Machine-learning estimates, not calculations

Task: estimate the surrogate r2SCAN+rVV10 result for P63/mcm Hf5Si3(10-10) on Fd-3m PrMg2(111).
Answer: work of separation 2.48 J/m²

Task: estimate the surrogate r2SCAN+rVV10 result for rock salt-type BaO(110) covered by Sn(100) (remark: this method failed a lab check: a work of adhesion's change between two substrates).
Answer: work of separation 1.02 J/m²

Q: What does surrogate r2SCAN+rVV10 give for P-31c Ti6O(0001) on P6/mmm LaCu2(0001)?
A: The work of separation is 3.63 J/m².

Task: estimate the surrogate r2SCAN+rVV10 result for P212121 BaSiO3(001) with a C2/m Pt3Si(11-1) overlayer (remark: this method failed a lab check: work of separation).
Answer: work of separation 1.35 J/m²

Task: estimate the surrogate r2SCAN+rVV10 result for I4/mmm Hf3Te2(001) on Pnma Pd3B(001).
Answer: work of separation 1.04 J/m²

Q: What does surrogate r2SCAN+rVV10 give for P63/mmc Ti2AlN(0001) with a Pnma Ni3B(010) overlayer?
A: The work of separation is 5.68 J/m².

Q: What does surrogate r2SCAN+rVV10 give for P63mc AlN(10-10) on Pnma Sb2S3(101)?
A: The work of separation is 1.04 J/m².

Q: What does surrogate r2SCAN+rVV10 give for C2/c Cu6Sn5(100) with a Fm-3m Au(110) overlayer?
A: The work of separation is 2.29 J/m².

Q: What does surrogate r2SCAN+rVV10 give for P42/n Nb3Si(100) with a Pm-3m LaSn3(110) overlayer?
A: The work of separation is 2.72 J/m².

Task: estimate the surrogate r2SCAN+rVV10 result for Pm-3m SrMg(100) with an I4/mcm Hf2Ge(211) overlayer.
Answer: work of separation 2.1 J/m²

Task: estimate the surrogate r2SCAN+rVV10 result for Fd-3m TiW(100) [bcc (100)] with a Fm-3m YSe(100) overlayer.
Answer: work of separation 1.61 J/m²

Task: estimate the surrogate r2SCAN+rVV10 result for Cmc21 MoP2(010) with an I4/mcm Zr2Ni(110) overlayer.
Answer: work of separation 3.98 J/m²

Task: estimate the surrogate r2SCAN+rVV10 result for P-3m1 BaMg2Sb2(0001) with a P-421m BaTe3(101) overlayer.
Answer: work of separation 0.64 J/m²

Q: What does surrogate r2SCAN+rVV10 give for Pnma BeAl2O4(100) with a Pca21 Bi2MoO6(110) overlayer?
A: The work of separation is 1.71 J/m².

Q: What does surrogate r2SCAN+rVV10 give for P4/nmm LaCuOSe(100) with a F-43m ScPtSb(110) overlayer?
A: The work of separation is 1.15 J/m².

Task: estimate the surrogate r2SCAN+rVV10 result for P-3m1 Zr5Te6(11-20) on P63/mcm Ti5Si3(10-10).
Answer: work of separation 2.7 J/m²

Task: estimate the surrogate r2SCAN+rVV10 result for R-3 NiTiO3(0001) with a P41212 SiO2(101) overlayer.
Answer: work of separation 1.31 J/m²

Task: estimate the surrogate r2SCAN+rVV10 result for Fm-3m TaN(100) on I4/m Nb4N5(100).
Answer: work of separation 2.51 J/m²

Task: estimate the surrogate r2SCAN+rVV10 result for Pm-3m RuAl(110) with a P63/mcm Hf5Al3N(10-11) overlayer.
Answer: work of separation 3.79 J/m²

Task: estimate the surrogate r2SCAN+rVV10 result for Pm-3m LaCd(100) with an I4/mcm Ni2B(101) overlayer.
Answer: work of separation 3.67 J/m²

Q: What does surrogate r2SCAN+rVV10 give for Pm-3m BaZrO3(110) with a P63/mmc Mg(10-10) overlayer (remark: this method failed a lab check: work of separation)?
A: The work of separation is 1.05 J/m².

Q: What does surrogate r2SCAN+rVV10 give for Pm-3m Ca3SnO(110) on I-42d CdSnP2(110)?
A: The work of separation is 1.24 J/m².

Q: What does surrogate r2SCAN+rVV10 give for F-43m AlAs(110) with a P4/mmm TiAl(101) overlayer (remark: this method failed a lab check: work of separation)?
A: The work of separation is 1.86 J/m².

Q: What does surrogate r2SCAN+rVV10 give for P21/c MoO2(010) on P-3m1 Sc2C(10-10)?
A: The work of separation is 2.64 J/m².